Rough figures, taken from calculations and perturbed at random.

Approximate r2SCAN meta-GGA puts the migration barrier (along [0 1 0]) for Va_O-mediated N_O diffusion in β-gallium oxide (-1 charge state) at 3.6 eV.
We consider diffusion of interstitial Pd in zircon-type ZrSiO4 (+2 charge state), for which the approximate r2SCAN meta-GGA migration barrier (along [0 0 1]) is 0.60 eV.
[approximate r2SCAN meta-GGA] The migration barrier (within the (0 0 1) plane) for diffusion of interstitial Ru in hexagonal lanthanum oxide (+1 charge state, unpaired electrons: 1) is 2.10 eV.
The value we adopt for the approximate r2SCAN meta-GGA migration barrier (in all three dimensions) of Va_Rh-mediated Mg_Rh diffusion in fcc rhodium is about 2.06 eV.
Question: For Br migration by the interstitial mechanism in Y3Al5O12 (Ia-3d, garnet, charge +1), what is the migration barrier (in all three dimensions) in approximate HSE06 hybrid DFT? Answer: about 1.15 eV.
The approximate r2SCAN meta-GGA prediction for the migration barrier (in all three dimensions) of diffusion of interstitial O in zinc-blende ZnTe (neutral) is 1.1 eV.
The entry for S migration by the interstitial mechanism in ZnO (P63mc, wurtzite, charge 0) records the approximate HSE06 hybrid DFT migration barrier (in all three dimensions) as 0.7 eV.
For reference, the approximate HSE06 hybrid DFT migration barrier (in all three dimensions) for Cl migration by the vacancy mechanism in ZrSiO4 (I41/amd, zircon-type, on O's site, paired with a vacancy of O, charge +1) (remark: At the highest saddle the closed shell isn't the lowest electronic state) is 4.60 eV.
With the approximate r2SCAN meta-GGA functional, the migration barrier (in all three dimensions) for Va_Cd-mediated Li_Cd diffusion in zinc-blende cadmium telluride (-3 charge state) (remark: The guest and the vacancy have formal charges of one sign, so they may repel, and be kept together only by the definition) works out to 0.28 eV.
At the approximate HSE06 hybrid DFT level, the migration barrier (along [0 1 0]) for Fe migration by the interstitial mechanism in InGaZnO4 (P2/m, ordered crystalline, charge +2, unpaired electrons: 4) is about 0.5 eV.
This section concerns Ca migration by the vacancy mechanism in BeO (P63mc, wurtzite, on Be's site, paired with a vacancy of Be, charge -2), whose migration barrier (within the (0 0 1) plane) in approximate r2SCAN meta-GGA is about 2.6 eV.
Checked the approximate HSE06 hybrid DFT migration barrier (within the (0 0 1) plane) for diffusion of interstitial Fe in hexagonal lanthanum oxide (+1 charge state, unpaired electrons: 3) and got 0.83 eV.
With the approximate HSE06 hybrid DFT functional, the migration barrier (along [0 1 0]) for Si migration by the interstitial mechanism in YF3 (Pnma, orthorhombic, charge 0) works out to about 0.35 eV.
When Va_Hf-mediated Sn_Hf diffusion in monoclinic hafnium oxide (-4 charge state) is treated with approximate HSE06 hybrid DFT, the migration barrier (along [0 0 1]) is 3.07 eV.
With the approximate HSE06 hybrid DFT functional, the migration barrier (along [0 1 0]) for Pt migration by the interstitial mechanism in InGaZnO4 (P2/m, ordered crystalline, charge +2) works out to about 2.57 eV.
For reference, the approximate r2SCAN meta-GGA migration barrier (in all three dimensions) for diffusion of interstitial N in diamond-cubic silicon (-1 charge state) is about 0.3 eV.
Checked the approximate HSE06 hybrid DFT migration barrier (in all three dimensions) for C migration by the interstitial mechanism in Y3Al5O12 (Ia-3d, garnet, charge -2) and got about 1.0 eV.
Approximate HSE06 hybrid DFT predicts the migration barrier (along [0 1 0]) for Pt migration by the interstitial mechanism in Ga2O3 (C2/m, β-phase, charge +2) to be about 1.3 eV.
